Crystal	Functional	Remark	ρ [g/cc]
melt-quenched amorphous Hf<sub>0.5</sub>Zn<sub>0.5</sub>O<sub>1.5</sub>	ML-r²SCAN+rVV10	a learned potential made the glass	7.9
amorphous Mg51Zn24Sc17Al8 oxide	ML-r²SCAN+rVV10	a learned potential made the glass	3.7
amorphous B72Hf18La10 oxide	ML-r²SCAN+rVV10	a learned potential made the glass	4.2
melt-quenched amorphous Ga<sub>0.64</sub>B<sub>0.21</sub>Al<sub>0.09</sub>Ti<sub>0.06</sub>O<sub>1.53</sub>	ML-r²SCAN+rVV10	a learned potential made the glass	4.3
melt-quenched amorphous Zn<sub>0.64</sub>Ge<sub>0.22</sub>Zr<sub>0.08</sub>P<sub>0.06</sub>O<sub>1.39</sub>	ML-r²SCAN+rVV10	a learned potential made the glass	5.0
amorphous Ga87Sn8Zn5 oxide	ML-r²SCAN+rVV10	a learned potential made the glass	5.4
melt-quenched amorphous Y<sub>0.61</sub>P<sub>0.2</sub>Ca<sub>0.19</sub>O<sub>1.605</sub>	ML-r²SCAN+rVV10	a learned potential made the glass	4.4
SrO–Al2O3–Na2O glass (73.4 mol% SrO, 22.2 mol% Al2O3, 4.4 mol% Na2O)	ML-r²SCAN+rVV10	a learned potential made the glass	4.0
amorphous Nb55Ta23Hf22 oxide	ML-r²SCAN+rVV10	a learned potential made the glass	5.9
melt-quenched amorphous Mg<sub>0.38</sub>Al<sub>0.36</sub>Si<sub>0.26</sub>O<sub>1.44</sub>	ML-r²SCAN+rVV10	a learned potential made the glass	2.9
melt-quenched amorphous Nb<sub>0.77</sub>La<sub>0.18</sub>Zr<sub>0.05</sub>O<sub>2.295</sub>	ML-r²SCAN+rVV10	a learned potential made the glass	4.8
melt-quenched amorphous Mg<sub>0.81</sub>Lu<sub>0.19</sub>O<sub>1.095</sub>	ML-r²SCAN+rVV10	a learned potential made the glass	4.6